Estimates, from a fitted model

# ML-estimated shear modulus [GPa]; ML-estimated energy of formation [eV/atom]; ML-estimated characteristic Debye temperature [K]; ML-estimated thermal conductivity λ [W/(m K)]; ML-estimated bulk modulus [GPa]
ZrVFe | 48.2 -0.20 333 11 143
Ba0.92Ni4Sb4.03Sn7.97 | 40.8 -0.33 262 19 82
N1.9P0.1O5 | 9.1 -0.20 271 2.6 15.1
NdGaS3 | 32.9 -1.7 303 1.3 75
Hf2InS | 53 -1.0 244 16 126
TlEuC4As4 | 10.6 0.33 150 3.2 21.9
Ba(LiO)2 | 41.0 -2.4 414 2.8 71
Hf4AlN3 | 121 -1.5 420 12 219
BaYbCdCoO5 | 50 -2.4 334 2.6 114
In7AsO13 | 58 -1.9 410 4.3 163
Al2FePb2CO8 | 31.0 -2.2 328 1.6 77
Tc0.94Re0.06 | 132 -0.05 443 43 299
TbNiSnPt | 44.2 -0.8 252 15 125
Al(CoB)2 | 119 -0.39 684 23 201
Gd2Nb0.6Ta1.4O7 | 77 -3.4 416 2.3 162
Mg2Si0.79Ge0.02Sn0.18Sb0.01 | 44.2 -0.24 509 3.7 52